Rough figures, taken from calculations and perturbed at random

Formula, Space group, System, Method, (0/2-) level relative to the valence band maximum [eV]
HfO2, Pca2_1, complex of an yttrium dopant on a hafnium site and an aluminum dopant on a hafnium site (YHf–AlHf), approximate DFT-HSE06, 1.87